Estimated by a model fitted to DFT

Task: estimate the ML-predicted r²SCAN+rVV10 result for Pm-3m TmIn3(110) on Pm-3m AuZn(100).
Answer: work of separation 2.3 J/m²

Task: estimate the ML-predicted r²SCAN+rVV10 result for C15 ScNi2(110) with a hexagonal PtSb(10-11) overlayer.
Answer: work of separation 3.44 J/m²

Q: What does ML-predicted r²SCAN+rVV10 give for rhombohedral calcium carbonate (10-11) with a hexagonal Pt2B(0001) overlayer (remark: this method failed a lab check: work of separation)?
A: The work of separation is 0.6 J/m².

Q: What does ML-predicted r²SCAN+rVV10 give for R-3m PtTe(0001) on Fm-3m Rb2PtCl6(111) (remark: this method failed a lab check: work of separation)?
A: The work of separation is 0.3 J/m².

Task: estimate the ML-predicted r²SCAN+rVV10 result for orthorhombic potassium aurate (001) with a trigonal titanium diselenide (0001) overlayer (remark: this method failed a lab check: work of separation).
Answer: work of separation 0.33 J/m²

Task: estimate the ML-predicted r²SCAN+rVV10 result for hexagonal Pt2B(0001) with a tetragonal pentaniobium trisilicide (100) overlayer.
Answer: work of separation 4.33 J/m²

Q: What does ML-predicted r²SCAN+rVV10 give for hexagonal dihafnium sulfide (0001) with a cubic iron(II,III) oxide (110) overlayer?
A: The work of separation is 3.72 J/m².

Q: What does ML-predicted r²SCAN+rVV10 give for cubic barium stannate (110) with a monoclinic CuAl(001) overlayer (remark: this method failed a lab check: work of separation)?
A: The work of separation is 2.09 J/m².

Q: What does ML-predicted r²SCAN+rVV10 give for Fddd TiSi2(010) on P-3m1 Ge2Sb2Te5(0001) (remark: this method failed a lab check: work of separation)?
A: The work of separation is 1.12 J/m².

Q: What does ML-predicted r²SCAN+rVV10 give for orthorhombic cobalt digermanide (201) with a hexagonal titanium diboride (10-11) overlayer?
A: The work of separation is 3.1 J/m².

Task: estimate the ML-predicted r²SCAN+rVV10 result for cubic boron phosphide (110) with a cubic rhodium silicide (110) overlayer (remark: this method failed a lab check: work of separation).
Answer: work of separation 2.3 J/m²

Q: What does ML-predicted r²SCAN+rVV10 give for Fm-3m Cu(111) on P42/nmc HgI2(001) (remark: this method failed a lab check: work of separation)?
A: The work of separation is 1.05 J/m².

Q: What does ML-predicted r²SCAN+rVV10 give for orthorhombic SrNbO3(100) with a fcc aluminum(110) overlayer?
A: The work of separation is 1.91 J/m².

Q: What does ML-predicted r²SCAN+rVV10 give for orthorhombic bismuth indate (100) with a hexagonal Hf5Al3N(10-10) overlayer (remark: this method failed a lab check: work of separation)?
A: The work of separation is 3.28 J/m².

Q: What does ML-predicted r²SCAN+rVV10 give for cubic boron phosphide (111)B with an orthorhombic Cu3Sn(100) overlayer (remark: this method failed a lab check: work of separation)?
A: The work of separation is 1.78 J/m².

Task: estimate the ML-predicted r²SCAN+rVV10 result for Fm-3m Co2MnSi(110) on P63/mmc Be(0001).
Answer: work of separation 3.82 J/m²